Surrogate-model predictions

Within ML-predicted HSE06, interstitial Mn beside a Fe atom occupying a Hf site in o-HfO2 (space group Pca21) is found to have a binding energy evaluated at mid-gap of 1.27 eV.